These calculated values have been blurred a little, so none is exact

According to approximate r2SCAN, N on interstitial sites in rock-salt TaC has a kinetic barrier to long-range diffusion (in all three dimensions) of 1.14 eV. At the approximate r2SCAN level, interstitial P diffusion in LiTaO3 [R3c] (rhombohedral, charge +3) shows a long-range migration barrier (within the (0 0 1) plane) of 3.57 eV. At the approximate r2SCAN level, vacancy-mediated Ti_Ca (V_Ca partner), q = 0 in CaF2 (fluorite-type) shows an activation energy for migration (in all three dimensions) of 1.65 eV. According to approximate r2SCAN, diffusing N interstitials in fcc Au has a migration barrier (in all three dimensions) of 0.19 eV. According to approximate r2SCAN, Cr on the Cu site paired with a Cu vacancy in Cu [Fm-3m] (fcc) has a kinetic barrier to long-range diffusion (in all three dimensions) of 1.01 eV. According to approximate r2SCAN, N_i in bcc Nb has a rate-limiting migration barrier (in all three dimensions) of 1.1 eV. At the approximate r2SCAN level, interstitial Ge diffusion in SiO2 [P3221] (α-quartz, charge 0) (remark: r2SCAN's barrier changed by +0.38 eV from the smaller supercell to the larger, so it may not be converged in the cell's size; The lowest form's or the saddle's largest moves, in the smaller cell and then in HSE06, add up to over 0.8 Å, so HSE06's value is less sure) shows a migration energy (along [0 0 1]) of 1.16 eV. According to approximate r2SCAN, Cr(i) in the +2 charge state in quartz-type GeO2 (unpaired electrons: 4) has an activation energy for migration (along [0 0 1]) of 0.7 eV. According to approximate r2SCAN, N_i, q = -1 in bulk 2H-WSe2 has a migration barrier (within the (0 0 1) plane) of 2.84 eV. At the approximate r2SCAN level, Li interstitial carrying total charge +1 in ZrSiO4 (zircon-type) shows a migration barrier (along [0 0 1]) of 0.54 eV. At the approximate HSE06 level, the +2 state of the interstitial C atom in ZnSe (zinc-blende) shows a hopping barrier for long-range diffusion (in all three dimensions) of 0.94 eV. According to approximate r2SCAN, S_O bound to a nearest-neighbour O vacancy, q = 0 in ZrO2 (monoclinic) (remark: In HSE06, in the smaller cell, the end of a hop relaxed to below the form that HSE06's barrier counts from, so that barrier may be too low by about 0.1 eV) has a migration enthalpy (along [0 1 0]) of 2.12 eV. According to approximate r2SCAN, As_N with a neighbouring V_N [+1] in bulk hexagonal BN has an activation energy for migration (within the (0 0 1) plane) of 4.41 eV. At the approximate r2SCAN level, Na_i carrying total charge +1 in AlN [P63mc] (wurtzite) (remark: r2SCAN's barrier changed by +0.40 eV from the smaller supercell to the larger, so it may not be converged in the cell's size) shows a diffusion barrier (within the (0 0 1) plane) of 1.78 eV. At the approximate r2SCAN level, Si hopping via vacancies in TiO2 [P42/mnm] (rutile, on Ti's site, paired with a vacancy of Ti, charge -4) shows an energy barrier for diffusion (excluding formation) (in all three dimensions) of 1.06 eV. According to approximate r2SCAN, vacancy-mediated Al_Ti (V_Ti partner) in TiN [Fm-3m] (rock-salt) (remark: The lowest form has the vacancy as far from the guest as the definition allows, so they may repel, and be kept together only by the definition) has a long-range migration barrier (in all three dimensions) of 3.55 eV. According to approximate r2SCAN, P_i(+3) in SiC (3C) (remark: In r2SCAN a form with the displaced host atom further from the guest, or the host further rearranged, lies up to 0.5 eV below the lowest compact form) has a rate-limiting migration barrier (in all three dimensions) of 1.9 eV. According to approximate HSE06, diffusing Zn interstitials, q = +2 in β-Si3N4 (remark: The lowest form's or the saddle's largest moves, in the smaller cell and then in HSE06, add up to over 0.8 Å, so HSE06's value is less sure) has an energy barrier for diffusion (excluding formation) (along [0 0 1]) of 0.13 eV. According to approximate HSE06, Cr(i) carrying total charge +1 in zinc-blende AlAs (unpaired electrons: 5) has an energy barrier for diffusion (excluding formation) (in all three dimensions) of 0.67 eV. According to approximate r2SCAN, the -3 state of Y on B moving with a neighbouring V_B in BAs (zinc-blende) (remark: In r2SCAN the search met a form with two or more host atoms on other elements' sites, 1.8 eV under the path's top) has a long-range migration barrier (in all three dimensions) of 3.1 eV. According to approximate r2SCAN, Zn on the Ni site paired with a Ni vacancy in NiSi [Pnma] (orthorhombic) has a migration barrier (along [0 1 0]) of 2.26 eV. According to approximate r2SCAN, interstitial Fe diffusion in CdTe [F-43m] (zinc-blende, charge +2, unpaired electrons: 4) (remark: The search reached its limit of time before it had tried every likely hop, so a lower path is likelier than usual) has a migration barrier (in all three dimensions) of 0.13 eV. According to approximate r2SCAN, Li in interstitial configuration in charge state +1 in InP (zinc-blende) has an energy barrier for diffusion (excluding formation) (in all three dimensions) of 0.22 eV. According to approximate HSE06, Ru in interstitial configuration carrying total charge +1 in BeO [P63mc] (wurtzite, unpaired electrons: 1) has a rate-limiting migration barrier (within the (0 0 1) plane) of 1.11 eV. According to approximate r2SCAN, boron hopping via vacancies in Si [Fd-3m] (diamond-cubic, on Si's site, paired with a vacancy of Si, charge -1, unpaired electrons: 2) has a migration energy (in all three dimensions) of 1.97 eV. According to approximate r2SCAN, the Ar interstitial [0] in YF3 [Pnma] (orthorhombic) (remark: In r2SCAN another form that isn't compact lies up to 0.2 eV below the one that the barrier counts from) has a migration enthalpy (along [0 1 0]) of 0.71 eV. According to approximate r2SCAN, vacancy-mediated C_O (V_O partner), q = 0 in Sc2O3 [Ia-3] (bixbyite) has a rate-limiting migration barrier (in all three dimensions) of 2.11 eV. According to approximate r2SCAN, Ru_int(+1) in θ-Al2O3 (unpaired electrons: 1) has a diffusion barrier (along [0 1 0]) of 0.11 eV. At the approximate r2SCAN level, Cu on interstitial sites [+1] in HfO2 (polar orthorhombic) shows a migration energy (along [0 0 1]) of 0.36 eV.